In place of calculations or measurements, all entries below give a machine-learned model's estimate of what the named method would yield. Some random noise has been added.

Modelling sulfur on a host lattice site at the NbCr2 (relaxed from COD 1524739)/Si(111) interface (remark: an idealized interface) with ML-r2SCAN, one finds that the bulk-to-interface segregation energy is -2.2 eV.
For the capture energy (drop in energy on adding one neutral interstitial to the neutral cluster) of diamond-cubic Ge containing aluminum at an interstitial site attached to the N4V complex, ML-HSE06 yields about 2.66 eV.
[ML-HSE06] The complex binding energy (positive if bound) for neutral pair from neutral constituents for S on As's site next to interstitial Li in cubic BAs (F-43m) is 0.6 eV.
Method: ML-HSE06; property: complex binding energy for neutral defects (positive = bound); structure: a Hf$_{\mathrm{Ge}}$-Pt$_{\mathrm{i}}$ pair in zincblende SiGe (ordered alloy); value: about 2.71 eV.
[ML-HSE06] The binding energy (positive if they attract) (between neutral defects) for W_Si-Sᵢ in zinc-blende SiGe (ordered alloy) is 1.5 eV.
ML-HSE06 association energy (isolated defects minus complex) for neutral pair from neutral constituents for vanadium on Si's site next to interstitial Nb in diamond cubic Si (Fd-3m): 2.0 eV.
The ML-HSE06 functional places the Eb (positive = bound) for neutral defects for an iron-on-boron substitution paired with interstitial scandium in h-boron nitride (P6₃/mmc) at about 4.1 eV.
ML-r2SCAN | nitrogen at an interstitial site at the Y/Si(111) interface (remark: an idealized interface) | segregation energy (final minus initial energy as the dopant leaves the semiconductor interior for the best interface site) | -3.7 eV
Based on ML-HSE06, the complex binding energy for neutral pair from neutral constituents (isolated defects minus complex) for interstitial Pt next to interstitial Zr in theta-Al2O3 (C2/m) is estimated at 2.2 eV.
We consider a F dopant on an O site complexed with Pd in an interstitial position (F_O–Pd_i) in A-lanthana, for which the ML-HSE06 association energy for neutral defects (energy released on pairing) is about 0.39 eV.
Going by ML-HSE06, the pair binding energy for a complex of a single silver atom replacing Mo and yttrium on the Mo sublattice at nearest-neighbour separation in 1L MoS2 (remark: all defects neutral) should be 1.2 eV.
We consider a complex of substitutional C and substitutional Cd in Si-I, for which the ML-HSE06 binding energy E_b (neutral pair from neutral constituents, energy cost of separating the pair) is about 0.93 eV.
Note on substitutional tin on the Si site in the interfacial region of Sc2Pt (relaxed from COD 2106085)/Si(111) (remark: an idealized interface): segregation energy per atom (most stable interface position minus a position inside the semiconductor) with ML-r2SCAN is 0.14 eV.
In the ML-HSE06 description of a single NZn3V defect in diamond cubic silicon (Fd-3m, cubic), the total neutral-cluster binding energy is 7.09 eV.
The work of separation (relaxed, with the impurity staying on whichever surface gives the lower energy) that ML-r2SCAN assigns to W(110) deposited over nitrogen impurities at 8.7e14 cm⁻² on rhombohedral perovskite-structured LaAlO3(11-20) (remark: not checked against measurements) is 1.11 J m⁻².
